A fitted model's guesses for real and hypothetical materials (not calculations):

ML-r2SCAN+rVV10 shifted to the HSE06 gap run on S12H8CuI2N2O4 in P21/c finished: α_dir(589 nm) = 0 per μm
ML-r2SCAN+rVV10 shifted to the HSE06 gap run on NaGe2Cl5 in Pmn21 finished: α_dir(589 nm) = 0 per μm
ML-r2SCAN shifted to the HSE06 gap run on ordered Ba1.5Ca0.5ZrCu2O5 in Imma finished: α_dir(589 nm) = 0 per μm
ML-r2SCAN shifted to the HSE06 gap run on Ca2PtTiO6 in P21/c finished: α_dir(589 nm) = 0 per μm
ML-r2SCAN+rVV10 shifted to the HSE06 gap run on K5Rb10UPd12W2O6 in C2/m finished: α_dir(589 nm) = 13 per μm
ML-r2SCAN+rVV10 shifted to the HSE06 gap run on thallium lithium copper chloride (TlLiCu2Cl4) in I222 finished: α_dir(589 nm) = 0 per μm
ML-r2SCAN shifted to the HSE06 gap + SOC run on C8H20Br4N2Pb in P21/c finished: α_dir(589 nm) = 0 per μm
ML-r2SCAN shifted to the HSE06 gap run on Cd4Be3Si3O12S in P-43n finished: α_dir(589 nm) = 0 per μm
ML-r2SCAN shifted to the HSE06 gap run on RbYSiS4 in C2221 finished: α_dir(589 nm) = 0 per μm
ML-r2SCAN shifted to the HSE06 gap + SOC run on Sr4YNp4Tl7F32 in Pmmm finished: α_dir(589 nm) = 0 per μm
ML-r2SCAN shifted to the HSE06 gap run on Ca2LiScO6 in P1 finished: α_dir(589 nm) = 0 per μm
ML-r2SCAN shifted to the HSE06 gap + SOC run on NH4GeF3 in R3 finished: α_dir(589 nm) = 0 per μm
ML-r2SCAN+rVV10 shifted to the HSE06 gap run on ordered K1.5Li0.5ThTe3 in C2/m finished: α_dir(589 nm) = 0 per μm
ML-r2SCAN+rVV10 shifted to the HSE06 gap run on ScFeSi2Ni2Se9 in P21 finished: α_dir(589 nm) = 13 per μm
ML-r2SCAN+rVV10 shifted to the HSE06 gap run on B13H12AgN3O3 in P21 finished: α_dir(589 nm) = 0 per μm
ML-r2SCAN shifted to the HSE06 gap run on zinc hafnium oxide (ZnHf2O5) in Pnma finished: α_dir(589 nm) = 0 per μm